Properties predicted by machine learning for possibly hypothetical materials.

With ML-r²SCAN+rVV10, we obtain for Cd₃Cu₄Ag₂Sn₃S₈O₄ [No. 121] (temperature: 300) a mean lattice thermal conductivity with one isotope of each element at 300 K by the Boltzmann equation in r2SCAN of 0.72 W/(m K).
Calculations on a potassium vacancy in K₈Ba₂NpPbO₁₀ [No. 164] with ML-r²SCAN with HSE06 band edges (remark: further charges may be stable) yield a transition level above valence band (0/-1) of 0.72 eV.
With ML-r²SCAN, we obtain for Hf₃Ti₁₅Pd₆PtO₅₀ [No. 2] a formation energy of -2.58 eV/atom.
With ML-r²SCAN+rVV10, we obtain for Zn₁₅Cu₃Hg₂Bi₂Pt₁₂ [No. 164] a bulk modulus of 116 GPa.